crystal & symmetry & case & functional & remark & result \\
\hline
amorphous Ta82Nb13Si5 oxide & - & - & ML-DFT (r2SCAN) & a learned potential made the glass & low-frequency dielectric constant 18.5 \\
Ca$_3$Pt$_2$Os$_7$Mo$_6$(0001) surface & P$\bar{6}$2m & - & an ML model of the study of adsorption in HSE06 (starting from r²SCAN's structures) & - & ΔE_S* (HSE06) -2.32 eV \\
Cr$_2$Ba$_5$P$_3$O$_{15}$(111) surface & C2/m & from the bulk band edges & ML-DFT (r2SCAN) & - & VBM depth below vacuum 3.32 eV \\
MgF$_2$(100) [P4$_2$/mnm] on a SiO$_2$(10$\bar{1}$0) [P3$_2$21] substrate, coincidence cell 2 & - & - & ML-r²SCAN+rVV10 with HSE06 band edges & - & valence band offset ΔE$_v$ (positive if lower in SiO$_2$) -1.49 eV \\
PtRuTa$_2$Sb$_2$ & P1 & vacancy on the tantalum sublattice & ML-r²SCAN with HSE06 band edges & further charges may be stable & transition level ε(+/0) measured from the VBM 0.57 eV \\
amorphous Fe89Si6Nb5 oxide & - & - & ML-r²SCAN+rVV10 & a learned potential made the glass & elastic modulus 97 GPa \\
WS$_2$ & P6$_3$/mmc & hafnium atom occupying a tungsten lattice site & an ML model of the study of a defect (r²SCAN+rVV10, against HSE06's band edges) & further charges may be stable & defect formation energy at mid-gap under the most favorable growth conditions 1.20 eV \\
Si$_{0.39}$B$_{0.38}$Ge$_{0.12}$Na$_{0.11}$O$_{1.645}$ glass & - & - & ML-r²SCAN+rVV10 & a learned potential made the glass & density 2.37 g/cm³ \\
Hf2CuGe & P21/m & (10-1) surface & ML-DFT (r2SCAN) & - & E$_{vac}$ − E$_F$ 3.83 eV \\
TiSc & P6/mmm & (11-21) surface & ML-DFT (r2SCAN) & - & surface energy 1.64 J m⁻² \\
InSc$_6$As$_2$Te$_3$ & C2/m & - & ML-DFT (r2SCAN) & - & unscreened plasma frequency 2.59 eV \\
junction between LaAl$_{0.25}$Y$_{0.75}$O$_3$ and KTa$_{0.5}$Sb$_{0.5}$O$_3$, strained to LaInO$_3$ (001) & - & - & an ML model of a dielectric-dependent hybrid with spin–orbit coupling & this method failed a lab check & conduction band offset ΔE$_c$ (positive if lower in LaAl$_{0.25}$Y$_{0.75}$O$_3$) -2.47 eV \\